Compound	Symmetry	Method	Hole density of states mass [m_e]
C10H10HgBr2N4	P21/m	ML-r2SCAN+rVV10	5
Li₃NbTe₄	I-42m	ML-r2SCAN+rVV10	1.7
Ba₂S₆SbU	C2/m	ML-r2SCAN+rVV10	7
Cr₃FO₁₂Sr₅	P2₁	ML-r2SCAN+U	13